| Formula | Method | Remark | n-type SBH [eV] |
|---|---|---|---|
| Bi/ZnO(0001) | ML-r2SCAN with HSE06 band edges | this method failed a lab check | -0.4 |
| ErSi on Ge(001) | ML-r2SCAN with HSE06 band edges | this method failed a lab check; 4f levels left out | 0.4 |
| Nb4N5 on Si(110) | ML-r2SCAN with HSE06 band edges | this method failed a lab check | 0.5 |
| ScRe₂/diamond(110) | ML-r2SCAN with HSE06 band edges | this method failed a lab check | 4.2 |
| CoAl/F-terminated diamond(001) | ML-r2SCAN with HSE06 band edges | this method failed a lab check | 1.3 |
| LaPt₅/AlN(0001) | ML-r2SCAN with HSE06 band edges | this method failed a lab check | 3.0 |
| PdGa/4H-SiC(000-1) | ML-r2SCAN with HSE06 band edges | this method failed a lab check | 1.8 |
| Ta₅As₄/Si(110) | ML-r2SCAN with HSE06 band edges | this method failed a lab check | 0.5 |
| Pt5Ga3 on ZnO(000-1) | ML-r2SCAN with HSE06 band edges | this method failed a lab check | 0.1 |
| LaRh₃/Cd₂SeTe(001) | ML-r2SCAN with HSE06 band edges | this method failed a lab check | -0.3 |
| PtCoO2 on InAs(001) | ML-r2SCAN with HSE06 band edges | this method failed a lab check | -0.4 |
| CuSe2 on α-Ga2O3(0001) | ML-r2SCAN with HSE06 band edges | this method failed a lab check | 2.4 |
| MgPd on Si(001), with segregated As | ML-r2SCAN with HSE06 band edges | this method failed a lab check | 0.4 |
| BaSi on AlAs(110) | ML-r2SCAN with HSE06 band edges | this method failed a lab check | 0.8 |
| TaS₂/Si(001) | ML-r2SCAN with HSE06 band edges | this method failed a lab check | 0.3 |
| TiNi₃/GaAs(001) | ML-r2SCAN with HSE06 band edges | this method failed a lab check | 0.6 |
| VP/diamond(001) | ML-r2SCAN with HSE06 band edges | this method failed a lab check | 4.1 |
| Zr2Ag on Si(111) | ML-r2SCAN with HSE06 band edges | this method failed a lab check | 0.3 |
| ZrCu₅/InP(001) | ML-r2SCAN with HSE06 band edges | this method failed a lab check | 0.2 |
| Er₃Si₅/AlN(10-10) | ML-r2SCAN with HSE06 band edges | this method failed a lab check; 4f levels left out | 2.3 |
| ZrAl₃/AlGaN₂(0001) | ML-r2SCAN with HSE06 band edges | this method failed a lab check | 1.3 |
| ZrAl₃/InP(001) | ML-r2SCAN with HSE06 band edges | this method failed a lab check | 0.2 |
| TiSi/ZnO(10-10) | ML-r2SCAN with HSE06 band edges | this method failed a lab check | -0.2 |
| HfGe2 on SiGe(110) | ML-r2SCAN with HSE06 band edges | this method failed a lab check | 0.7 |
| Y3Ge5 on β-Ga2O3(001) | ML-r2SCAN with HSE06 band edges | this method failed a lab check | 0.0 |
| CuS₂/ZnTe(110) | ML-r2SCAN with HSE06 band edges | this method failed a lab check | 1.4 |
| HfMo₂/O-terminated diamond(111) | ML-r2SCAN with HSE06 band edges | this method failed a lab check | 3.6 |
| Ta₂Co/ZnS(001) | ML-r2SCAN with HSE06 band edges | this method failed a lab check | 1.2 |
| YPt₂/CdS(0001) | ML-r2SCAN with HSE06 band edges | this method failed a lab check | -0.3 |
| V₃B₂/diamond(111) | ML-r2SCAN with HSE06 band edges | this method failed a lab check | 4.0 |
| LaIr5 on Si(111), with segregated Pd | ML-r2SCAN with HSE06 band edges | this method failed a lab check | 0.6 |
| TiNi3 on AlGaN2(10-10) | ML-r2SCAN with HSE06 band edges | this method failed a lab check | 1.9 |